Surrogate-model predictions

hexagonal GaN, nearest-neighbor pair of interstitial Fe and Mo in place of one Ga atom
functional: estimated HSE06
complex binding energy for total charge +3: -0.64 eV

fluorite CaF2, nearest-neighbour configuration of a single Cl atom replacing F and a single La atom replacing Ca
functional: ML-HSE06
defect-pair binding energy for Cl_F(0) + La_Ca(0) + e⁻ → Cl_F–La_Ca(-1): 0.47 eV

In0.5Ga0.5As, with In and Ga in alternate (001) planes (the real alloy is mostly random), single As vacancy next to the Ag-on-Ga substitution
functional: ML-HSE06
energy gain upon Ag_Ga(-2) + v_As(+1) → Ag_Ga–v_As(-1): 1.33 eV

c-BAs, complex of a Co atom at an interstitial site and an extra, interstitial F atom
functional: surrogate HSE06
Fermi-level-dependent binding energy at the conduction band's bottom: 0.62 eV

diamond, Ag on interstitial sites [0]
functional: estimated r2SCAN
long-range migration barrier: 1.78 eV

ZB GaAs, 1NN complex of the Be_i defect with interstitial Li
functional: estimated HSE06
remark: shallow levels aren't counted
+3/+1 charge-state transition energy above the VBM: 0.58 eV

h-BN (P63/mmc), interstitial H next to interstitial K
functional: ML-estimated HSE06
remark: shallow levels aren't counted
transition level below conduction band (+2/0): 3.85 eV

cubic Sc2O3 (Ia-3), C on O's site next to C on Sc's site
functional: surrogate HSE06
remark: shallow levels aren't counted
transition level below conduction band (+1/-1): 2.45 eV

Hf0.5Zr0.5O2 in hafnia's polar orthorhombic form, with Hf and Zr in alternate (001) planes, titanium atom occupying a hafnium site beside a C_Hf substitution
functional: estimated HSE06
remark: shallow levels aren't counted
CBM-referenced depth of ε(-1/-3): 1.19 eV

zinc-blende InP (F-43m), F on P's site next to interstitial Cr
functional: estimated HSE06
remark: shallow levels aren't counted
position of the +2/+1 level above the VBM: 0.76 eV

zircon-type ZrSiO4, Ta-on-Si substitution paired with the Ca-on-Si substitution at nearest-neighbour distance
functional: ML-predicted HSE06
energy released by the reaction Ca_Si(+2) + Ta_Si(+1) → Ca_Si–Ta_Si(+3): -0.2 eV

β-Si3N4, 1NN complex of an extra Mn atom between lattice sites with substitutional C on the N site
functional: ML-estimated HSE06
pair binding energy at total charge +1: 2.05 eV

bixbyite In2O3, C-on-O substitution immediately neighbouring P on the In sublattice
functional: ML-predicted HSE06
binding energy (positive if they attract) (C_O(+2) + P_In(+2) → C_O–P_In(+4)): 1.61 eV

YF3, +1 state of interstitial Nb, orthorhombic
functional: surrogate HSE06
energy barrier for diffusion (excluding formation): 1.31 eV

2H-AlN, Fe_Al-Si_N complex
functional: ML-predicted HSE06
remark: shallow levels aren't counted
ε(+3/+2) above the valence band maximum: 0.86 eV

zinc-blende GaP, one Si atom in place of a host Ga atom in the first coordination shell of W occupying one Ga site
functional: ML-estimated HSE06
binding energy (positive if they attract) (Si_Ga(+1) + W_Ga(+2) → Si_Ga–W_Ga(+3)): -0.69 eV